Estimates for ideal, clean interfaces

Formula  Functional  Remark  Result
Pnnm Zr2Se(100) on P42/nmc ZrO2(100)  ML-r²SCAN+rVV10  this method failed a lab check: work of separation  work of separation (WoS) 1.36 J m-2
I4_122 CdAs2 (100) with an I4/mmm La2O2Te (101) overlayer  ML-r²SCAN+rVV10  -  work of separation (WoS) 0.59 J m-2
Fm-3m Ni(110) on I-42m Cu2CdGeTe4(001)  ML-r²SCAN+rVV10  this method failed a lab check: work of separation  work of separation (WoS) 1.91 J m-2
Pm-3m PdCu3 (111) with a Pbcn Mo2C (010) overlayer  ML-r²SCAN+rVV10  -  work of separation (WoS) 3.79 J m-2
Fm-3m Ac (111) with a Fm-3m TiC (100) overlayer  ML-r²SCAN+rVV10  -  work of separation (WoS) 2.14 J m-2
Pm-3m MgAu (100) with a Fm-3m CoSi2 (111) overlayer  ML-r²SCAN+rVV10  -  work of separation (WoS) 2.41 J m-2
Im-3m Fe (100) with a P6_222 NbSi2 (10-10) overlayer  ML-r²SCAN+rVV10  -  work of separation (WoS) 4.34 J m-2
P2_1/m HfSe3 (101) with a Fm-3m KF (100) overlayer  ML-r²SCAN+rVV10  -  work of separation (WoS) 0.23 J m-2
R-3m RbLuS2 (0001) with an Im-3m V (100) overlayer  ML-r²SCAN+rVV10  this method failed a lab check: work of separation  work of separation (WoS) 0.28 J m-2
P6_1 In2Se3 (10-10) with a P2_1/m TaSe3 (001) overlayer  ML-r²SCAN+rVV10  this method failed a lab check: work of separation  work of separation (WoS) 0.3 J m-2
Pa-3 PdSb2 (110) with an Im-3m W (110) overlayer  ML-r²SCAN+rVV10  -  work of separation (WoS) 3.48 J m-2
Fm-3m Cu(100) on Pnma NiSi(001)  ML-r²SCAN+rVV10  -  work of separation (WoS) 3.2 J m-2
R-3m CuAlO2 (01-12) with a P-4m2 InGaAs2 (100) [zincblende (110)] overlayer  ML-r²SCAN+rVV10  -  work of separation (WoS) 0.77 J m-2
P-4m2 HgCdTe2 (100) [zincblende (110)] with a R-3m Bi (01-12) overlayer  ML-r²SCAN+rVV10  this method failed a lab check: work of separation  work of separation (WoS) 0.39 J m-2
Zr (0001) coating on diamond-structured C (111)  ML-r²SCAN+rVV10  this method failed its lab check  interfacial cleavage energy 2.96 J m-2
I-42d SiO2 (100) with a P-3m1 Ti2O (0001) overlayer  ML-r²SCAN+rVV10  this method failed a lab check: work of separation  work of separation (WoS) 3.47 J m-2
Fm-3m La (100) with a Cmcm CaTi2O4 (010) overlayer  ML-r²SCAN+rVV10  -  work of separation (WoS) 2.13 J m-2
Im-3m Na(110) on Fddd TiGe2(010)  ML-r²SCAN+rVV10  -  work of separation (WoS) 1.12 J m-2
Cmcm VB (111) with a P6_3/mmc Ti (0001) overlayer  ML-r²SCAN+rVV10  -  work of separation (WoS) 5.32 J m-2
R-3m HgIn(01-12) on Pm-3m Ni3Ge(110)  ML-r²SCAN+rVV10  -  work of separation (WoS) 3.3 J m-2
Pnma Ru4Si3(001) on I4/mmm K2HgO2(001)  ML-r²SCAN+rVV10  this method failed a lab check: work of separation  work of separation (WoS) 1.42 J m-2
P63/mmc Zr(0001) on Pm-3m PrMg(110)  ML-r²SCAN+rVV10  -  work of separation (WoS) 2.29 J m-2
P6_3/mmc LaSeF (10-10) with a Fm-3m Pt (110) overlayer  ML-r²SCAN+rVV10  this method failed a lab check: work of separation  work of separation (WoS) 0.96 J m-2
Pmmn TaNi3(001) on Pmmn RuB2(110)  ML-r²SCAN+rVV10  -  work of separation (WoS) 4.46 J m-2
RuAl (110) coating on layered boron nitride-structured BN (0001)  ML-r²SCAN+rVV10  this method failed its lab check  interfacial cleavage energy 0.67 J m-2
Pnnm PtGe2(010) on P4/mmm TaRu(101)  ML-r²SCAN+rVV10  -  work of separation (WoS) 3.23 J m-2
C2/c BeP2 (11-1) with a P6_3/mmc MoTe2 (0001) overlayer  ML-r²SCAN+rVV10  -  work of separation (WoS) 0.35 J m-2
Ibam SiSe2 (100) with an I4/mmm In (101) overlayer  ML-r²SCAN+rVV10  this method failed a lab check: work of separation  work of separation (WoS) 0.2 J m-2
Fd-3m ZnGa2O4 (100) with a P4/nmm ZrS (001) overlayer  ML-r²SCAN+rVV10  this method failed a lab check: work of separation  work of separation (WoS) 1.93 J m-2
P6/mmm TaB2 (0001) with an I4_1/amd Sn (110) overlayer  ML-r²SCAN+rVV10  -  work of separation (WoS) 3.13 J m-2
Immm Li2PdO2 (001) with a P2_1/m V2O5 (001) overlayer  ML-r²SCAN+rVV10  -  work of separation (WoS) 0.76 J m-2
P-3m1 NiTe2(0001) on P6/mmm AlB2(0001)  ML-r²SCAN+rVV10  -  work of separation (WoS) 1.02 J m-2